tetragonal Ti2Rh2InBi (I-42d) was studied in ML-DFT-r2SCAN, where its bulk modulus B0 equals 137 GPa. A (001)-oriented surface of tetragonal Zn2AsO4 (I4/mmm) was studied in ML-RPBE, where its H adsorption energy (RPBE) equals -0.09 eV. the Hg0.6875Cd0.3125Te/AlSb interface, pseudomorphic on GaSb(001) was studied in ML-HSE06 with spin–orbit coupling (remark: this method failed a lab check), where its valence band discontinuity ΔEv (positive if higher in Hg0.6875Cd0.3125Te) equals 0.27 eV. Within ML-HSE06 with spin–orbit coupling, the In0.25Ga0.75As/GaAs0.625Sb0.375 interface, pseudomorphic on InP(001) (remark: this method failed a lab check) is found to have a valence band discontinuity ΔEv (positive if higher in In0.25Ga0.75As) of -0.26 eV. Within ML-r²SCAN+rVV10 with HSE06 band edges, h-BN monolayer on a PdBi2 electrode (remark: this method failed a lab check) is found to have an n-type barrier height of 2.48 eV. Within ML-r²SCAN+rVV10, trigonal InTc2N8 (P-3m1) is found to have a formation energy from the elements of 0.20 eV atom⁻¹. Within ML-DFT-r2SCAN, hexagonal LiSi2PS2 (P6_3/mmc) is found to have a formation energy from the elements of -0.71 eV atom⁻¹. rhombohedral K2SrCr2O8 (R-3m) was studied in ML-DFT-HSE06, where its ε∞ equals 3.01. Within ML-DFT-r2SCAN, tetragonal CaZn2N2 (I4_1/amd) (temperature: 300) is found to have an isotope-pure κph at T = 300 K, averaged over directions (BTE, r2SCAN) of 5.2 W/(m K). Within ML-HSE06 with spin–orbit coupling, the In0.1875Ga0.8125As0.6875Sb0.3125/InP interface, pseudomorphic on InP(001) (remark: this method failed a lab check) is found to have a valence band discontinuity ΔEv (positive if higher in In0.1875Ga0.8125As0.6875Sb0.3125) of 0.75 eV. orthorhombic Sc4RhAu3 (Pmmm) was studied in ML-DFT-r2SCAN, where its estimated electronic band gap equals 0.00 eV. the a-SiO2–Ir3Nb interface was studied in ML-DFT-r2SCAN (remark: a learned potential made the glass; this method failed a lab check), where its Φm,eff equals 4.53 eV. Within ML-DFT-r2SCAN, Ni3Be on amorphous HfO2 with 2 O/nm² between them (remark: a learned potential made the glass; this method failed a lab check) is found to have a Φm,eff of 4.52 eV. Within ML-DFT-r2SCAN, Sc3PdAuIn3 (F-43m) is found to have a plasma frequency of 3.14 eV. Within ML-DFT-r2SCAN, orthorhombic Ca2SnGa (Amm2) is found to have a bulk modulus B0 of 42.0 GPa. CrMo2F9 (Cmcm) was studied in ML-DFT-HSE06, where its ε∞ equals 2.47. A (101)-oriented surface of tetragonal Ca4MnTe5 (I-4) was studied in ML-r²SCAN+rVV10, where its ionization potential equals 5.06 eV. Within ML-DFT-r2SCAN, a (21-31)-oriented surface of hexagonal TaSiSn4B2 (P6_3/m) is found to have an E_vac − EF of 4.37 eV. tetragonal CsLiCl2 (P4/nmm) was studied in ML-DFT-HSE06, where its ε∞ equals 2.57. Ta2AlC/Ge (110) was studied in ML-r²SCAN with HSE06 band edges (remark: this method failed a lab check), where its n-type barrier height equals 0.36 eV. Within ML-DFT-r2SCAN, hexagonal Zr2Be3Sn (P6_3/mmc) is found to have a formation energy from the elements of -0.33 eV atom⁻¹. HfPd2 (Pnma) was studied in ML-r²SCAN+rVV10, where its shear modulus μ equals 45.6 GPa. Within ML-DFT-r2SCAN, Pd2TiSb (P4/mmm) is found to have a bulk modulus B0 of 143 GPa. Within ML-r²SCAN+rVV10 with HSE06 band edges, a film of Cu15Si4 (110) on Ba2SnO4 (001) (remark: this method failed a lab check) is found to have an n-type barrier height of 1.13 eV. InBN2 (Pmc21) was studied in ML-HSE06 with spin-orbit coupling where it matters, over all directions, where its electron effective mass equals 0.29 m_0. Within ML-DFT-r2SCAN, the (01-11) surface of Cd3SrNb2O9 (P-3m1) (from the bulk band edges) is found to have an ionization potential of 6.05 eV. Within ML-r²SCAN+rVV10 with HSE06 band edges, a substitutional Cl impurity at the Se site in monoclinic CaBeZn2Se4 (P2_1/m) (remark: further charges may be stable) is found to have a (+/0) donor level above the valence band of 2.55 eV. A (10-12)-oriented surface of hexagonal InN (P6_3mc) was studied in ML-DFT-r2SCAN, where its γ_surf equals 1.68 J/m2. Within ML-DFT-r2SCAN, Hg solute in Cu at 850 K is found to have a ΔG_seg at grain boundaries of -0.51 eV. A substitutional Se impurity at the Sc site in triclinic ScAlTeS6 (P-1) was studied in ML-r²SCAN with HSE06 band edges (remark: further charges may be stable), where its acceptor ionization energy (0/-) equals 1.02 eV. Within an ML model of the study of adsorption in HSE06 (starting from r²SCAN's structures), the (100) surface of LaNiB4 (I4/mmm) is found to have an E_ads of H2O (HSE06) of -1.02 eV. the interface between a-Ta0.8Si0.2O2.4 and 4H-SiC was studied in ML-r²SCAN with hybrid band edges (remark: a learned potential made the glass; this method failed a lab check), where its conduction band discontinuity ΔEc (positive if higher in Ta0.8Si0.2O2.4) equals 0.51 eV.